1. a-ScO₀.₉₁N₀.₃₉ on InAs: ML-r2SCAN with hybrid band edges (remark: a learned potential made the glass; this method failed a lab check) electron barrier 2.65 eV
2. Mg12Te7SN24 (space group P63/mmc): ML-r²SCAN hole mass 1.81 m_e
3. Ta₃AgAl₂C (space group Fd3̄m): ML-r²SCAN bulk modulus 202 GPa
4. Al₃Ru on an a-HfO₂ substrate: ML-r²SCAN (remark: a learned potential made the glass; this method failed a lab check) effective work function 3.47 eV
5. P6₃/mmc Tm(101̄0) deposited on Fd3̄m La₂Sn₂O₇(100): ML-r2SCAN+rVV10 (remark: this method failed a lab check) work of separation 4.80 J/m²
6. La₂Pt₆Ge₃ (space group P6̄2m): ML-PBEsol estimated band gap 0.00 eV
7. SrBa₄Te₈ (space group C2/m): ML-r²SCAN (remark: without LO-TO splitting) highest zone-center phonon frequency 164 cm-1
8. BaCa₂MgSi₂O₈ (space group P3̄m1): ML-GW (G₀W₀@r2SCAN) estimated band gap 8.07 eV
9. Cs2Te2Se (space group Cc): ML-r2SCAN+rVV10 bulk modulus 15.3 GPa
10. (1 0 0)-oriented Ti₆Ni₁₇Ge₇ surface (space group I4mm): an ML model of the study of adsorption in HSE06 (starting from r2SCAN's structures) adsorption energy of C by HSE06 1.56 eV
11. C₂₀F₁₅PGe (space group P2₁): ML-r2SCAN+rVV10 mean electron effective mass 4.3 m_e
12. Zr₂Nb₄Ga₃C₃ (space group C2/c), niobium diffusion via vacancies, path: the easiest: ML-r2SCAN on a learned potential's paths migration barrier 4.17 eV
13. CaCuF₄ (space group I4/mcm): ML-r²SCAN hole mass 29.4 m_e
14. In₄Sc₂O₃ (space group P4₂/nnm): ML-r2SCAN+rVV10 estimated band gap 0.00 eV
15. MgAlSbTe (space group Pmn2₁): ML-r2SCAN+rVV10 shear modulus 19.6 GPa
16. ML WSSe (S side down) contacted by Tl(0001): ML-r2SCAN+rVV10 with HSE06 band edges (remark: this method failed a lab check) electron barrier 0.21 eV